Output of a DFT surrogate for materials that may not exist (not first-principles results).

Calculations on Ti₃PtN (space group Cmcm) with ML-r2SCAN yield a predicted band gap of 0.0 eV.
With ML-r2SCAN, we obtain for Zn₂PtAl₃ (space group R3̄m) a predicted band gap of 0.0 eV.